Learned estimates of DFT results

We ran ML-r2SCAN+rVV10 with HSE06 band edges on a film of germanium(111) on manganese phosphorus trisulfide (001) and found that its valence offset (film less substrate) is 2.01 eV.
We ran ML-r2SCAN+rVV10 with HSE06 band edges on a film of Ca3Ti2O7(100) on gallium phosphide (110) and found that its valence offset (film less substrate) is -2.73 eV.
We ran ML-r2SCAN+rVV10 with HSE06 band edges on a film of Li2PdO2(001) on lithium phosphide (0001), coincidence cell 2 and found that its valence offset (film less substrate) is -1.72 eV.
We ran ML-r2SCAN+rVV10 with HSE06 band edges on Fd-3m CoAl2O4(110) on P-4m2 AlInAs2(001) [zincblende (100)], fit 2 and found that its valence offset (film less substrate) is -2.13 eV.
When a film of gallium phosphide (110) on hexagonal silicon nitride (10-10) is calculated with ML-r2SCAN+rVV10 with HSE06 band edges, the valence offset (film less substrate) is 1.15 eV.
We ran ML-r2SCAN+rVV10 with HSE06 band edges on a film of tetragonal zirconia(001) on calcium fluoride (111) and found that its valence offset (film less substrate) is 1.94 eV.
We ran ML-r2SCAN+rVV10 with HSE06 band edges on a film of cadmium fluoride (111) on Ba3Nb2O8(0001) and found that its valence offset (film less substrate) is -3.33 eV.
When a film of germanium(110) on barium zinc fluoride (110) is calculated with ML-r2SCAN+rVV10 with HSE06 band edges, the valence offset (film less substrate) is 4.87 eV.
When a film of tungsten trioxide (001) on barium disilicate (100) is calculated with ML-r2SCAN+rVV10 with HSE06 band edges, the valence offset (film less substrate) is -1.43 eV.
When Cm B4C(010) on F-43m ZnS(100) is calculated with ML-r2SCAN+rVV10 with HSE06 band edges, the valence offset (film less substrate) is 0.40 eV.
When Fm-3m CaSe(100) on P3121 BaZnO2(01-12) is calculated with ML-r2SCAN+rVV10 with HSE06 band edges, the valence offset (film less substrate) is 1.23 eV.
When a film of lithium phosphate (100) on tin monosulfide (100) is calculated with ML-r2SCAN+rVV10 with HSE06 band edges, the valence offset (film less substrate) is -3.08 eV.
We ran ML-r2SCAN+rVV10 with HSE06 band edges on a film of AlInP2(100) [zincblende (110)] on magnesium silicide (111) and found that its valence offset (film less substrate) is -0.75 eV.
When Pmmn CrSBr(001) on I-4 ZnIn2Te4(100) is calculated with ML-r2SCAN+rVV10 with HSE06 band edges, the valence offset (film less substrate) is -0.87 eV.
When a film of zinc silicon nitride (100) on platinum tetrafluoride (010) is calculated with ML-r2SCAN+rVV10 with HSE06 band edges, the valence offset (film less substrate) is 0.51 eV.
We ran ML-r2SCAN+rVV10 with HSE06 band edges on a film of zinc selenide (110) on LSO(11-1) and found that its valence offset (film less substrate) is 2.34 eV.
We ran ML-r2SCAN+rVV10 with HSE06 band edges on a film of Zr3GeO8(101) on strontium metaantimonate (10-12) and found that its valence offset (film less substrate) is 0.68 eV.
When P21 Te2O5(100) on P63/mmc InSe(0001) is calculated with ML-r2SCAN+rVV10 with HSE06 band edges, the valence offset (film less substrate) is -2.76 eV.
When a film of gallium phosphide (110) on silver copper sulfide (010) is calculated with ML-r2SCAN+rVV10 with HSE06 band edges, the valence offset (film less substrate) is -0.33 eV.
We ran ML-r2SCAN+rVV10 with HSE06 band edges on F-43m ZnS(111)B on Cmcm InBr(010) and found that its valence offset (film less substrate) is -1.03 eV.
When a film of sodium telluride (110) on strontium manganite (100) is calculated with ML-r2SCAN+rVV10 with HSE06 band edges, the valence offset (film less substrate) is 1.34 eV.
We ran ML-r2SCAN+rVV10 with HSE06 band edges on a film of boron phosphide (110) on yttrium orthovanadate (100) and found that its valence offset (film less substrate) is 3.28 eV.
We ran ML-r2SCAN+rVV10 with HSE06 band edges on a film of gallium fluoride (01-12) on barium disilicate (100) and found that its valence offset (film less substrate) is -5.59 eV.
We ran ML-r2SCAN+rVV10 with HSE06 band edges on a film of bismuth oxyfluoride (001) on beryllium selenide (110) and found that its valence offset (film less substrate) is -3.00 eV.